Estimates, from a fitted model

Columns: ML-estimated hardness [GPa]; ML-estimated average volume per atom [Å³/atom]; ML-estimated bulk modulus K [GPa]
NbSe1.84S0.16: 3.53, 21.5, 51
Sn0.2As1.8Ir0.03Os0.08Ru0.89 (Pnnm): 8.6, 17.07, 145
ZrScV: 2.60, 20.5, 82
Co3 Sc1 Si1: 10.0, 12.84, 159
AlBV: 9.9, 10.97, 178
Ce0.7La0.3B6: 28.6, 10.20, 175
Cu1 Eu1 S3 Tb1: 2.30, 21.7, 59
Si2 Sm1 Ti2 (I4/mmm): 7.4, 18.47, 102